At the ML model of a learned potential level, melt-quenched amorphous Si0.83Mg0.1La0.07Ox shows a mass density of 2.5 g/cm^3.

At the ML model of a learned potential level, amorphous Ga13Te73S14 shows a mass density of 5.3 g/cm^3.

At the ML model of a learned potential level, melt-quenched amorphous Al0.53Si0.39Y0.05Sr0.03O1.68 shows a mass density of 2.8 g/cm^3.

At the ML model of a learned potential level, melt-quenched amorphous Si0.61Sr0.28Al0.11O1.67 shows a mass density of 3.0 g/cm^3.

At the ML model of a learned potential level, melt-quenched amorphous silicon aluminum oxynitride (Si0.85Al0.15O1.329N0.397) shows a mass density of 2.5 g/cm^3.

At the ML model of a learned potential level, melt-quenched amorphous Ta0.62Al0.17Mg0.15Si0.06O2.08 shows a mass density of 5.8 g/cm^3.

At the ML model of a learned potential level, melt-quenched amorphous Sb0.31Te0.28S0.21Ge0.2 shows a mass density of 5.1 g/cm^3.

According to an ML model of a learned potential, amorphous Si46Ge9Se25Te20 has a mass density of 3.8 g/cm^3.